# Properties predicted by machine learning for possibly hypothetical materials (not first-principles results)

Formula; Space group; Case; Method; Workfunction [eV]
lutetium cobalt germanide Lu2CoGe3; I4/mmm; (112)-oriented surface; ML-r2SCAN; 3.96
gold; Cmmm; (100)-oriented surface; ML-r2SCAN; 5.17
scandium cobalt antimonide ScCo4Sb2; P42/mnm; (221)-oriented surface; ML-r2SCAN; 4.25
W-Co-Ir compound WCo2Ir; Cmcm; (130)-oriented surface; ML-r2SCAN; 4.88